Neural-network predictions for known or invented materials:

When CoCa₂SrF₈ [P2/m] is calculated with ML-r2SCAN+U, the formation energy from the elements is -3.7 eV/atom.
When Ru₂₀Ag₂Ni₃Al₅ [P6̄m2] is calculated with ML-r2SCAN, the formation energy from the elements is -0.1 eV/atom.
We ran ML-r2SCAN on Cd₃La₂ [I4/mmm] and found that its formation energy from the elements is -0.4 eV/atom.
We ran ML-HSE06 on NaGaSe2 [Fdd2] and found that its formation energy from the elements is -1.0 eV/atom.
We ran ML-r2SCAN on GdTi5C3O2 [Amm2] and found that its formation energy from the elements is -1.6 eV/atom.
We ran ML-r2SCAN+rVV10 on ErYI6 [R-3] and found that its formation energy from the elements is -1.6 eV/atom.
When W₆Fe₁₂Cr₄Al₃Ti₂ [Pm] is calculated with ML-r2SCAN, the formation energy from the elements is 0.0 eV/atom.
We ran ML-r2SCAN on Pd₂GaO₄ [I4/mmm] and found that its formation energy from the elements is -1.0 eV/atom.
We ran ML-HSE06+D3 on SbIrPb₂As₄ [I4̄] and found that its formation energy from the elements is 0.0 eV/atom.
When Ni₂MgLa₃ [P4/mmm] is calculated with ML-r2SCAN, the formation energy from the elements is -0.1 eV/atom.
We ran ML-r2SCAN on Y₂GeSe [R3̄m] and found that its formation energy from the elements is -1.6 eV/atom.
We ran ML-r2SCAN+rVV10 on ZnLi₄P₂ [P1] and found that its formation energy from the elements is -0.7 eV/atom.
When Mn₃TiC [P6̄m2] is calculated with ML-r2SCAN, the formation energy from the elements is -0.1 eV/atom.
We ran ML-r2SCAN+rVV10 on Cs2KPaSe4 [P2/m] and found that its formation energy from the elements is -1.6 eV/atom.
We ran ML-r2SCAN+rVV10 on ScNiAm₂GeO₃ [P4/nmm] and found that its formation energy from the elements is -2.5 eV/atom.
When C₂Na₉N₄O₄As [Cc] is calculated with ML-r2SCAN+rVV10, the formation energy from the elements is -1.1 eV/atom.
When VNaCa₃₀O₃₂ [P4/mmm] is calculated with ML-r2SCAN+U, the formation energy from the elements is -3.2 eV/atom.
When MoSn₇O₁₆ [Ima2] is calculated with ML-r2SCAN, the formation energy from the elements is -1.8 eV/atom.
When Re₃Ti₂HfSi₃ [Pnma] is calculated with ML-r2SCAN, the formation energy from the elements is -0.7 eV/atom.
When Y₆TeO₅ [C2/m] is calculated with ML-r2SCAN+rVV10, the formation energy from the elements is -2.9 eV/atom.
We ran ML-r2SCAN+rVV10 on CoLa₂C [Immm] and found that its formation energy from the elements is -0.2 eV/atom.
We ran ML-r2SCAN+rVV10 on Ge₃S₂Cl₂ [C2/m] and found that its formation energy from the elements is -0.5 eV/atom.
We ran ML-r2SCAN on BiBa₈ [I4/mmm] and found that its formation energy from the elements is -0.3 eV/atom.
We ran ML-r2SCAN+rVV10 on Mn3Se2Te [Cc] and found that its formation energy from the elements is -0.8 eV/atom.
We ran ML-r2SCAN on Cd32V15SbO72 [P3] and found that its formation energy from the elements is -1.9 eV/atom.
When Sr2PdAu4Ge3 [P-4m2] is calculated with ML-r2SCAN, the formation energy from the elements is -0.5 eV/atom.
When Co₃CuNa₅Si₃Se₁₂ [P2₁] is calculated with ML-r2SCAN+U, the formation energy from the elements is -0.8 eV/atom.
When GeIrO₃ [P1̄] is calculated with ML-r2SCAN, the formation energy from the elements is -1.2 eV/atom.
When Cd2GeO4 [Amm2] is calculated with ML-r2SCAN+U, the formation energy from the elements is -1.5 eV/atom.
We ran ML-r2SCAN on ScGeSi [P6̄2m] and found that its formation energy from the elements is -0.5 eV/atom.
When Sn₃Ni₄Ba₄ [Cmcm] is calculated with ML-r2SCAN, the formation energy from the elements is -0.4 eV/atom.
When Hg₂SeS [P3₁21] is calculated with ML-r2SCAN+rVV10, the formation energy from the elements is -0.2 eV/atom.